Surrogate-model predictions

ML-HSE06 predicts that the Si_Zn-Ti_Zn complex in wurtzite ZnO in P63mc has a binding energy in the neutral charge state of -0.46 eV.

estimated HSE06 predicts that interstitial Na next to interstitial O in monoclinic HfO2 has a complex binding energy, Na_i(+1) + O_i(0) → Na_i–O_i(+1) of 0.27 eV.